Estimates, from a fitted model

ML-estimated enthalpy of formation ΔH_f [eV/atom]:
Ce-Ir-Ga compound Ce8IrGa3: -0.50
indium hydride (InH2): 0.23
Sc-Ni compound Sc6Ni23: -0.39
Yb2TeO2: -2.93
Zn-Be compound ZnBe13: -0.04
Nb-Pd compound Nb3Pd: -0.18
As8O15: -1.37
molybdenum tantalum oxide (MoTa2O6): -2.69
zirconium cobalt tungsten oxide (ZrCoW3O12): -2.39
lithium ytterbium hydride (LiYbH4): -0.53
yttrium gold bromide (Y0.9Au0.1Br3): -2.00
Cs3Si2Re3O16: -2.16
Li2Nd: -0.02
Pnnm In2Ru: -0.14
iron iodide (FeI3): -0.30
ClC8: 0.07
beryllium phosphide (Be3P2): -0.49
P6/mmm CeMn1.63Ni3.37: -0.30
Sb2N: 0.22
rubidium sodium lutetium chloride (Rb2NaLuCl6): -2.44
ordered K1.5Na0.5Te: -1.19
Zn-In compound Zn2In: -0.01
tantalum niobium nitride (TaNbN): -0.98
indium beryllium fluoride (InBeF5): -3.05